Approximate values from a learned model for possibly hypothetical materials (not simulated directly).

Be₅Te₄S [#160], (11-20) facet by ML-r²SCAN → IP 5.57 eV
Ba₂AsI [#141] by ML-HSEsol → static k value 14.8